Machine-learning estimates, not calculations

We ran surrogate r2SCAN+rVV10 on α2-Ti₃Al(202̄1)/bcc Na(110) and found that its interfacial work of separation is 1.19 J m-2.